Estimates from a network trained on simulations for real and hypothetical materials.

[ML-RPBE] Bi1 Ga2 O12 V5 in P-1, No. 2, (100) surface plane: adsorption energy of N by RPBE = 0.90 eV
[ML-r2SCAN] amorphous Te0.45Se0.32As0.17In0.06 (remark: a learned potential made the glass): static dielectric constant = 23.8
[ML-HSE06] Al3 O6 Y1 in Ia-3, No. 206, neutral missing O atom, O-rich: defect formation energy = 6.58 eV
[ML-r2SCAN+rVV10 with HSE06 band edges] LaInO3(001) (orthorhombic perovskite type)–Ru(0001) interface: electron barrier = 1.49 eV
[ML-HSE06] Bi5 O15 Pa3 in Pnc2, No. 30: predicted band gap = 3.29 eV
[ML-r2SCAN] amorphous SiO2/HfO2 gate stack with 50% B–50% Eu oxide dipole layer (remark: a learned potential made the glass; this method failed a lab check; the HfO2 is largely crystalline): threshold shift = -0.340 V
[ML-r2SCAN+U and HSE06] La2 Mn1 Mo1 O12 Ti4 in P-1, No. 2: static permittivity = 29.1
[ML-r2SCAN+rVV10] C10H6N4O4 in P21/c, No. 14: energy of formation = -0.09 eV per atom
[ML-r2SCAN] Ge1 In1 Pt6 in P4/mmm, No. 123: bulk modulus = 226 GPa
[ML-r2SCAN] amorphous Al0.82Nb0.18Ox (remark: a learned potential made the glass): static dielectric constant = 11.2
[ML-HSE06+SOC] GaP1−xSbx (x = 0.5625)/GaAs1−xSbx (x = 0.5625) heterojunction, strained to InP (110) (remark: this method failed a lab check): hole barrier from the first layer into the second = -0.10 eV
[ML-r2SCAN] Ba2AgSn7 in P-4m2: predicted band gap = 0.00 eV